# ML estimates for real and hypothetical materials

According to an ML model of a dielectric-dependent hybrid+SOC, the interface of KTaO3 with BaSnO3, (001) orientation, at the in-plane lattice constant of LSAT (remark: this method failed a lab check) has a valence band offset ΔEv (positive if lower in BaSnO3) of 0.22 eV.
At the ML model of a dielectric-dependent hybrid+SOC level, the interface of β-Ga1.25Al0.75O3 with β-Al0.5In0.25Ga1.25O3, (−201) orientation, at the in-plane lattice constant of β-Al1.5In0.5O3 (remark: this method failed a lab check) shows a valence band offset ΔEv (positive if lower in β-Al0.5In0.25Ga1.25O3) of -0.25 eV.
According to an ML model of a dielectric-dependent hybrid+SOC, BiGaO3/LaAl0.25Lu0.75O3 on KNbO3(001) (remark: this method failed a lab check) has a valence band offset ΔEv (positive if lower in LaAl0.25Lu0.75O3) of 0.39 eV.
At the ML model of a dielectric-dependent hybrid+SOC level, the interface of Ba0.5Pb0.5Hf0.25Sn0.75O3 with SrSn0.75Hf0.25O3, (001) orientation, at the in-plane lattice constant of SrHf0.5Ti0.5O3 (remark: this method failed a lab check) shows a valence band offset ΔEv (positive if lower in SrHf0.25Sn0.75O3) of 0.81 eV.
According to an ML model of a dielectric-dependent hybrid+SOC, the interface of β-In0.5Al1.5O3 with β-Ga1.25Al0.75O3, (001) orientation, at the in-plane lattice constant of β-AlGaO3 (remark: this method failed a lab check) has a valence band offset ΔEv (positive if lower in β-Al0.75Ga1.25O3) of -0.10 eV.
According to an ML model of a dielectric-dependent hybrid+SOC, the interface of SrTiO3 with La0.5Y0.5Al0.25Sc0.75O3, (001) orientation, at the in-plane lattice constant of BiAl0.25Sc0.75O3 (remark: this method failed a lab check) has a valence band offset ΔEv (positive if lower in La0.5Y0.5Al0.25Sc0.75O3) of 0.33 eV.
At the ML model of a dielectric-dependent hybrid+SOC level, the interface of LaSc0.25Al0.75O3 with KTaO3, (001) orientation, at the in-plane lattice constant of BaTiO3 (remark: this method failed a lab check) shows a valence band offset ΔEv (positive if lower in KTaO3) of 0.12 eV.
At the ML model of a dielectric-dependent hybrid+SOC level, the interface of Bi0.5Y0.5ScO3 with SrTi0.75Hf0.25O3, (001) orientation, at the in-plane lattice constant of NdGaO3 (remark: this method failed a lab check) shows a valence band offset ΔEv (positive if lower in SrHf0.25Ti0.75O3) of 1.12 eV.
According to an ML model of a dielectric-dependent hybrid+SOC, LaAl0.5Y0.5O3/SrZr0.75Sn0.25O3 on NaSbO3(001) (remark: this method failed a lab check) has a valence band offset ΔEv (positive if lower in SrZr0.75Sn0.25O3) of 0.52 eV.
At the ML model of a dielectric-dependent hybrid+SOC level, the interface of LaAlO3 with Ba0.5Ca0.5Sn0.75Ti0.25O3, (001) orientation, at the in-plane lattice constant of AgNbO3 (remark: this method failed a lab check) shows a valence band offset ΔEv (positive if lower in Ba0.5Ca0.5Sn0.75Ti0.25O3) of 0.57 eV.
According to an ML model of a dielectric-dependent hybrid+SOC, the interface of β-Al1.25In0.25Ga0.5O3 with β-Ga1.5Al0.5O3, (010) orientation, at the in-plane lattice constant of β-AlGaO3 (remark: this method failed a lab check) has a valence band offset ΔEv (positive if lower in β-Al0.5Ga1.5O3) of -0.20 eV.
According to an ML model of a dielectric-dependent hybrid+SOC, β-Al0.75In0.5Ga0.75O3/β-Ga2O3 on β-Al0.75In0.25GaO3(010) (remark: this method failed a lab check) has a valence band offset ΔEv (positive if lower in β-Ga2O3) of 0.06 eV.
At the ML model of a dielectric-dependent hybrid+SOC level, the interface of β-AlGaO3 with β-AlGa0.75In0.25O3, (−201) orientation, at the in-plane lattice constant of β-Ga2O3 (remark: this method failed a lab check) shows a valence band offset ΔEv (positive if lower in β-AlIn0.25Ga0.75O3) of -0.14 eV.
At the ML model of a dielectric-dependent hybrid+SOC level, the interface of β-Ga1.5In0.5O3 with β-Ga1.75Al0.25O3, (−201) orientation, at the in-plane lattice constant of β-Al0.5In0.5GaO3 (remark: this method failed a lab check) shows a valence band offset ΔEv (positive if lower in β-Al0.25Ga1.75O3) of 0.18 eV.
At the ML model of a dielectric-dependent hybrid+SOC level, the interface of K0.5Na0.5Ta0.5Nb0.5O3 with LaY0.5Al0.5O3, (001) orientation, at the in-plane lattice constant of Sr0.5Pb0.5SnO3 (remark: this method failed a lab check) shows a valence band offset ΔEv (positive if lower in LaAl0.5Y0.5O3) of 0.23 eV.
According to an ML model of a dielectric-dependent hybrid+SOC, the interface of BaTi0.75Hf0.25O3 with Sr0.5Ba0.5ZrO3, (001) orientation, at the in-plane lattice constant of SrZr0.5Hf0.5O3 (remark: this method failed a lab check) has a valence band offset ΔEv (positive if lower in Ba0.5Sr0.5ZrO3) of 0.63 eV.